Estimates for ideal, clean interfaces

ML-estimated r²SCAN+rVV10 predicts that SrSn(001) on top of Pt₂B(0001) has an interface separation energy of 2.45 J/m2. ML-estimated r²SCAN+rVV10 gives V₃S(110) on top of BP(100) (remark: this method failed a lab check: work of separation) an interface separation energy of 3.59 J/m2. ML-estimated r²SCAN+rVV10 gives Yb(100) on top of SrBi₂Ta₂O₉(100) (remark: this method failed a lab check: work of separation) an interface separation energy of 2.54 J/m2. ML-estimated r²SCAN+rVV10 gives Ce(111) on B-ended Ta2B(001) (CuAl2 structure) (remark: this method has passed no lab check, and failed one on pairs that react) a work of interfacial separation per unit area of 3.47 J/m2. ML-estimated r²SCAN+rVV10 predicts that CoGa₃(100) on top of cubic La(111) has an interface separation energy of 2.76 J/m2. ML-estimated r²SCAN+rVV10 predicts that TiAl(101) on CaWO4(001) (scheelite structure) (remark: this method failed a lab check: a work of adhesion's change between two substrates) has a work of interfacial separation per unit area of 1.44 J/m2. ML-estimated r²SCAN+rVV10 predicts that CuInTe₂(103) on top of ZnCl₂(100) has an interface separation energy of 0.49 J/m2. ML-estimated r²SCAN+rVV10 gives hexagonal Co(0001) on top of MoP(10-11) an interface separation energy of 4.07 J/m2. ML-estimated r²SCAN+rVV10 gives P42/m PdS(001) on Pmn21 Te2SO7(010) an interface separation energy of 0.24 J/m2. ML-estimated r²SCAN+rVV10 predicts that Fm-3m Al(100) on P6/mmm SrPd5(0001) has an interface separation energy of 4.65 J/m2. ML-estimated r²SCAN+rVV10 predicts that P63/mmc Ti2GaC(0001) on I4/mcm Ni2B(110) has an interface separation energy of 4.9 J/m2. ML-estimated r²SCAN+rVV10 gives Ag(110) on top of Ni₃Si(110) an interface separation energy of 3.2 J/m2. ML-estimated r²SCAN+rVV10 predicts that P-3m1 Ta2C(0001) on R-3m RbSmS2(0001) (remark: this method failed a lab check: work of separation) has an interface separation energy of 0.4 J/m2. ML-estimated r²SCAN+rVV10 predicts that V₃B₂(201) on top of YP(100) has an interface separation energy of 2.2 J/m2. ML-estimated r²SCAN+rVV10 predicts that Nb₃Si₂(100) on top of tetragonal MoO₂(100) has an interface separation energy of 2.46 J/m2. ML-estimated r²SCAN+rVV10 predicts that Ta₂Si(101) on top of ScSi(001) has an interface separation energy of 3.02 J/m2. ML-estimated r²SCAN+rVV10 predicts that P6/mmm YbSi2(11-20) on Pnnm CuSe2(010) has an interface separation energy of 1.14 J/m2. ML-estimated r²SCAN+rVV10 predicts that the interface between CuZn(110) and corundum-type Al₂O₃(0001) (remark: this method failed a lab check: a work of adhesion's change between two substrates) has a work of interfacial separation per unit area of 1.16 J/m2. ML-estimated r²SCAN+rVV10 gives the interface between Ta(110) and AlN(10−10) (remark: this method failed its lab check) a work of interfacial separation per unit area of 3.19 J/m2. ML-estimated r²SCAN+rVV10 gives Nb₂Se(100) on top of LiZnN(110) (remark: this method failed a lab check: work of separation) an interface separation energy of 1.91 J/m2. ML-estimated r²SCAN+rVV10 gives Hf₃Si₂(111) on top of Gd₂BiO₂(001) an interface separation energy of 2.65 J/m2. ML-estimated r²SCAN+rVV10 gives NbAs(001) on top of CdAs₂O₆(10-12) (remark: this method failed a lab check: work of separation) an interface separation energy of 3.27 J/m2. ML-estimated r²SCAN+rVV10 predicts that R-3m As(0001) on Pnma GeSe(100) (remark: this method failed a lab check: work of separation) has an interface separation energy of 0.35 J/m2. ML-estimated r²SCAN+rVV10 predicts that NaNO₃(10-11) on top of MgAl₂O₄(111) has an interface separation energy of 1.18 J/m2. ML-estimated r²SCAN+rVV10 predicts that Cs₂S(001) on top of InP(100) has an interface separation energy of 0.65 J/m2. ML-estimated r²SCAN+rVV10 predicts that P-3m1 ZrTe2(0001) on R-3m Tl2O(0001) (remark: this method failed a lab check: work of separation) has an interface separation energy of 0.33 J/m2. ML-estimated r²SCAN+rVV10 predicts that A15 W(111) on top of SrF₂(111) (remark: this method failed a lab check: work of separation) has an interface separation energy of 1.47 J/m2. ML-estimated r²SCAN+rVV10 gives Fddd TiGe2(111) on Cmcm VB(001) an interface separation energy of 3.73 J/m2. ML-estimated r²SCAN+rVV10 gives Tc(0001) on top of YNi₂(111) an interface separation energy of 3.58 J/m2. ML-estimated r²SCAN+rVV10 predicts that Ta₃AlC₂(0001) on top of PtGe(101) has an interface separation energy of 4.14 J/m2. ML-estimated r²SCAN+rVV10 predicts that LuMg(110) on top of Mg(10-11) has an interface separation energy of 1.92 J/m2. ML-estimated r²SCAN+rVV10 predicts that ScAl₃(111) on top of ThSe(100) has an interface separation energy of 1.51 J/m2.